GaCo3Ta3SiAs (C2221, orthorhombic), Al incorporated on the Si sublattice | ML-HSE06 (remark: further charges may be stable) | (0/1-) CTL above the VBM 0.16 eV
K3RbSb4O12 (Cm) | ML-r2SCAN | bulk elastic modulus 88 GPa
Ga2SiO5 (Pnnm, orthorhombic) | ML-r2SCAN+U | hole effective mass 4.9 m0
Y3Cu4Zn2 (C2/m) | ML-r2SCAN | predicted bandgap 0.00 eV
Fm-3m NbN(100) on Fm-3m PbSe(111) | ML-r2SCAN+rVV10 with HSE06 band edges (remark: this method failed a lab check) | electron barrier height -0.54 eV
Cmcm BaZnOS(110) on F-43m InSb(110) | ML-r2SCAN+rVV10 (remark: this method failed a lab check) | ideal work of separation (W_sep) 0.83 J m-2
SnCoCsF6 (Imma, orthorhombic) | ML-r2SCAN+U | hole effective mass 3.5 m0
Mg2ScSbO6 (R3) | ML-r2SCAN+rVV10 | bulk elastic modulus 172 GPa
NpGa3H12 (Fm-3c, cubic) | ML-r2SCAN | predicted bandgap 1.22 eV
amorphous Al35S65 | ML-HSE06 (remark: a learned potential made the glass) | predicted bandgap without tail states 3.56 eV
SrMo3O10 (P21/c), F on O's site | ML-r2SCAN with HSE06 band edges (remark: further charges may be stable) | (1+/0) CTL above the VBM 3.14 eV
Hf2SiN (P63/mmc, hexagonal), neutral N monovacancy, N-rich limit | ML-r2SCAN | E_f 3.85 eV
cubic NaBr(100)/rhombohedral BaGeF6(11-20) interface | ML-r2SCAN+rVV10 with HSE06 band edges | Ev(film) - Ev(substrate) 3.72 eV
VK3O3S (P21/m, monoclinic), Ba incorporated on the K sublattice | ML-r2SCAN with HSE06 band edges (remark: further charges may be stable) | (1+/0) CTL above the VBM 3.40 eV
Yb/CdSe(000-1) Schottky junction | ML-r2SCAN | interfacial energy γ -3.81 J m-2
P63/mmc Zr(10-10) on Im-3m V(100) | ML-r2SCAN+rVV10 (remark: this method failed a lab check) | ideal work of separation (W_sep) 4.07 J m-2